| compound | functional | remark | Young's modulus [GPa] |
|---|---|---|---|
| amorphous Ti18Mg29Zr29N24 | ML-r2SCAN | a learned potential made the glass; the modulus is about 15% above a fully relaxed glass's | 98 |
| amorphous In42Sn31Zn27 oxide | ML-r²SCAN+rVV10 | a learned potential made the glass | 111 |